## Ba3 O10 Pb3 Rh2 (No. 4), neutral O-site vacancy, O-rich conditions
ML-DFT-r2SCAN results
ΔE_f: 1.91 eV

## C3 Mn2 V2 (No. 12), neutral C-site vacancy, C-rich conditions
ML-DFT-r2SCAN results
ΔE_f: 0.77 eV

## Mn1 S3 Zn2 (No. 9), neutral S-site vacancy, S-rich conditions
ML-DFT-HSE06 results
ΔE_f: 3.98 eV

## Pb3 Se4 Sn1 (No. 123), neutral Sn-site vacancy, Sn-rich conditions
ML-r²SCAN+rVV10 results
ΔE_f: 0.57 eV